# Estimates from a network trained on simulations for real and hypothetical materials (not calculations)

We ran ML-r2SCAN+rVV10 with HSE06 band edges on Fm-3m NaCl(100) on P-1 HfZrO4(110) [baddeleyite (110)] and found that its valence-band offset (NaCl minus HfZrO4) is -1.0 eV.
We ran ML-r2SCAN+U+rVV10 on FrVFe2HgBr11 [R3] and found that its effective mass of electrons is 11 mₑ.
We ran ML-r²SCAN on Ba6IrPtAg2 [R3] and found that its bare plasma frequency ω_pl is 1.9 eV.
We ran ML-r²SCAN on Cr2Co4Ni27W3 [No. 123] and found that its bare plasma frequency ω_pl is 2.3 eV.
We ran ML-r²SCAN on TaO [No. 63] and found that its bare plasma frequency ω_pl is 5.0 eV.
We ran ML-r2SCAN+U on the (20-1) face of SrWSO3 [No. 6] and found that its surface energy is 0.5 J/m².
When Sr3Ir on amorphous Al2O3 is calculated with ML-r²SCAN (remark: a learned potential made the glass; this method failed a lab check), the metal gate effective work function is 3.3 eV.
We ran ML-r²SCAN on Ge and Mo on each other's sites in Mo3Ge [P42/n] (charge: 0) and found that its site-exchange energy for two neighboring atoms is 2.7 eV.